Crystal; Space group; Functional; Result
GaOsO4; P2_12_12, orthorhombic; ML-HSE06 hybrid DFT; volume 10.23 Å³ per atom
YHf8Nb2N11; Cmm2, orthorhombic; ML-r2SCAN meta-GGA; lowest plasma frequency 2.94 eV
Ca3ThMnV2CoO14; Cm, monoclinic; ML-r2SCAN+U and HSE06; ionic permittivity 13.4
BaIn3Ge2; C2/m, monoclinic; ML-r2SCAN meta-GGA; width of hyperbolic range 0.000 eV